Y2Cu5Ag5Pt12 (space group P21/m) / ML-r2SCAN meta-GGA / Pugh's ductility index (B/G) 3.1